Values estimated by a neural network for materials that may not exist (not first-principles results)

1. Nb₅SiB₂ (I4/mcm, No. 140): ML-r2SCAN interband ε2 (1.5 eV) 27.6
2. SrMgSi₂Ag₄Te₆Se₂ (Cm, No. 8): ML-r²SCAN+rVV10 and r²SCAN largest shear thickness coupling k2 6.3 %
3. BeCN₂ (P6₃/mmc, No. 194), Cu_Be center, in the growth that favours it most: ML-r²SCAN with HSE06 band edges (remark: further charges may be stable) formation energy with Fermi level at valence band top (charge 0) 2.64 eV
4. Au₆ZrMoS₈ (I4̄, No. 82): ML-r2SCAN ionic permittivity 1.06